The following values are all machine-learning estimates of the named functional's results, rather than calculations or measurements. Some random noise has been added.

We report the estimated r2SCAN relaxed separation energy per unit area for Pt(111) deposited over fluorine impurities at 9.0e14 cm⁻² on B-terminated TiB2(0001) (remark: not checked against measurements) as 0.04 J m⁻².
At the estimated r2SCAN+rVV10 level, the interfacial work of separation (both surfaces relaxed, impurity retained by the one that binds it more strongly) for Ag(111) on Ti5Si3(10-10) with hydrogen at an areal density of 8.6 nm^-2 between them (remark: this method has passed no lab check, and failed one on pairs that react) is about 1.7 J m⁻².
Within estimated r2SCAN, the relaxed work of separation for In(101)/Ti5Si3(10-10) with fluorine at a coverage of 1.09 ML between film and substrate (remark: not checked against measurements) comes to 0.38 J m⁻².
Estimated r2SCAN puts the interfacial work of separation (both surfaces relaxed, impurity retained by the one that binds it more strongly) for a layer of Cu(111) on a substrate of MoO2(010) with oxygen impurities at 1.4e15 cm⁻² sandwiched between them (remark: not checked against measurements) at about 1.7 J m⁻².
For a system consisting of a layer of W(110) on a substrate of polar orthorhombic hafnia-structured ZrO2(110) with 0.91 ML of chlorine sandwiched between them (remark: not checked against measurements), the estimated r2SCAN relaxed separation energy per unit area is about 0.6 J m⁻².
Next is Sn(100) in contact with NbC(001) across an interface containing nitrogen impurities at 1.4e15 cm⁻² (remark: not checked against measurements), where estimated r2SCAN puts the relaxed separation work at 0.05 J m⁻².
